Task: estimate the ML-DFT-r2SCAN result for NbPd4Pt4 in I4/mmm.
Answer: Debye temperature 299 K

Task: estimate the ML-DFT-r2SCAN result for CsScF4 in P-62m.
Answer: Debye temperature 283 K

Task: estimate the ML-r²SCAN+rVV10 result for AuGa3VS8 in R3m.
Answer: Debye temperature 265 K

Q: What does ML-DFT-r2SCAN give for Mg2IrGe2 in C2/m?
A: The Debye temperature is 281 K.

Q: What does ML-DFT-r2SCAN give for Ti2NbZn in Amm2?
A: The Debye temperature is 340 K.

Q: What does ML-DFT-r2SCAN give for Sr2Fe2Ge2O in I4/mmm?
A: The Debye temperature is 347 K.

Task: estimate the ML-r²SCAN+U result for Ag2CdRhO4 in P-6m2.
Answer: Debye temperature 268 K

Task: estimate the ML-r²SCAN+rVV10 result for RbBi2Br7 in P-1.
Answer: Debye temperature 110 K

Q: What does ML-DFT-r2SCAN give for TaRuFeB2 in Imm2?
A: The Debye temperature is 555 K.

Task: estimate the ML-DFT-r2SCAN result for MgNbPt6 in P4/mmm.
Answer: Debye temperature 327 K

Q: What does ML-DFT-r2SCAN give for MoInSn4 in P-31m?
A: The Debye temperature is 223 K.

Task: estimate the ML-r²SCAN+U result for SrVF5 in P21/c.
Answer: Debye temperature 377 K

Q: What does ML-DFT-r2SCAN give for Pd3Bi in Pmmn?
A: The Debye temperature is 186 K.

Task: estimate the ML-DFT-r2SCAN result for LaNb3O9 in C2221.
Answer: Debye temperature 475 K

Task: estimate the ML-DFT-r2SCAN result for LaCaZn2Ga2 in P-3m1.
Answer: Debye temperature 332 K

Q: What does ML-DFT-r2SCAN give for ScMnIn2Pd2Pt9 in P2/m?
A: The Debye temperature is 278 K.